Properties predicted by machine learning for possibly hypothetical materials.

R-3m NaInSe2(10-14) on Pmc21 AlInN2(100) [wurtzite (11-20)] | ML-r2SCAN+rVV10 (remark: this method failed a lab check) | work of interfacial separation: 1.2 J/m²
CsHBr in P2$_{1}$/c | ML-r2SCAN+rVV10 | hole eff. mass: 6 m_e
S$_{0.47}$Ge$_{0.19}$Se$_{0.16}$Si$_{0.13}$Sb$_{0.05}$ glass | ML-r2SCAN+D3 (remark: a learned potential made the glass) | estimated bandgap energy with band tails omitted: 2.2 eV
amorphous Zr53Ti25Te22 oxide | ML-r2SCAN with HSE06's shift (remark: a learned potential made the glass; this method failed a lab check) | estimated optical gap E$_{opt}$ from Tauc extrapolation: 4.0 eV